# Output of a DFT surrogate for materials that may not exist

Ir₂NiCsB₆ (P3̄1m) / ML-r²SCAN+rVV10 / shear modulus G: 39 GPa
PdZr2Ag2 (I4/mmm) / ML-PBEsol / bulk modulus: 135 GPa
Hg2CdO2Cl2 (P42/mcm) / ML-HSE06, on the structure from HSEsol / electronic contribution to the relative permittivity at the HSE06 level: 4.1
Pt₃YNi₂ (P3̄m1) / ML-r2SCAN / unscreened plasma frequency: 3.6 eV
Ba3Si2O7 (Ccce) / ML-HSE06 / m_h*: 4 m0
(010) Ag₂PdNb₂O₈ surface (P1̄), from the bulk band edges / ML-HSE06 / ionization potential: 6.9 eV
(202̄1) Fe₃MnV₂ surface (P6₃/mmc) / ML-r2SCAN / γ_surf: 2.5 J/m^2
Be₇MgGe₈P₁₆ (P1) / ML-r²SCANh / enthalpy of formation: -0.3 eV per atom